ML-r2SCAN gives CoPd₄Ti₂ [C2/m, #12] a Drude plasma frequency of 2.88 eV.
ML-r2SCAN+rVV10 gives Au₂BaO₄Si [I222, #23] a K0 of 72 GPa.
ML-r2SCAN gives LiMn₆O₁₂ [P1, #1] a K0 of 107 GPa.
ML-DD-RSH-CAM predicts that a sulfur substitutional on phosphorus (SP) in La₃O₆P [R3̄, #148] (remark: further charges may be stable) has a (0/+) defect level above the top of the valence band of 2.68 eV.
ML-DD-RSH-CAM predicts that a dysprosium substitutional on aluminum (DyAl) in Al₃GaN₄ [Pmn2₁, #31] (remark: further charges may be stable; 4f levels left out) has a (0/+) defect level above the top of the valence band of 0.67 eV.
ML-r2SCAN with HSE06 band edges gives the YIr/AlGaSb₂(001) interface (remark: this method failed a lab check) an n-SBH of 0.24 eV.
ML-r2SCAN predicts that a neutral Li vacancy in LiLaMg2 [F-43m] (Li-rich) has a formation energy E_f of 0.64 eV.
ML-r2SCAN predicts that the (111) surface of BaAu2O4 [Cmmm] has an E_vac − E_VBM of 5.34 eV.
ML-r2SCAN+rVV10 predicts that amorphous In58Zn25Sn17 oxide (remark: a learned potential made the glass) has an energy of formation ΔEf of -1.73 eV atom⁻¹.
ML-r2SCAN with HSE06 band edges predicts that the VNi₂Ga/H-terminated diamond(111) interface (remark: this method failed a lab check) has an n-SBH of 4.78 eV.
ML-r2SCAN predicts that K₇O₂₀RbTi₈ [C2/m, #12] has a CBM effective mass of 6.0 m0.
ML-r2SCAN predicts that a Ta₃In gate electrode on amorphous Al₂O₃ (remark: a learned potential made the glass; this method failed a lab check) has an effective work function of 4.02 eV.
ML-HSE06 gives an oxygen substitutional on fluorine (OF) in trigonal potassium germanium fluoride (remark: further charges may be stable) a (0/+) defect level above the top of the valence band of 1.83 eV.
ML-PBEsol gives Ir₂ScTl [C222₁, #20] a shear elastic modulus of 56 GPa.
ML-HSE06 gives Ge₂Na₅P₅ [P1̄, #2] a predicted Eg of 1.76 eV.
ML-r2SCAN+rVV10 gives an isolated Pd solute atom in elemental antimony [R3̄m, #166] an impurity solution energy relative to its pure element of 0.13 eV.